Machine-learning estimates, not calculations

| formula | symmetry | case | functional | migration barrier [eV] |
|---|---|---|---|---|
| wurtzite GaN | - | interstitial Zr diffusion, q = +2 | estimated DFT-HSE06 | 1.86 |
| ordered ferroelectric Hf0.5Zr0.5O2 | - | interstitial As diffusion, q = +3 | ML-predicted DFT-r2SCAN | 1.97 |
| MgO | Fm-3m | Ar migration by the interstitial mechanism, rock-salt, charge -2 | ML-estimated DFT-r2SCAN | 1.45 |
| zinc-blende CdTe | - | vacancy-assisted diffusion of substitutional N on Te sites, q = +1 | ML-estimated DFT-r2SCAN | 1.5 |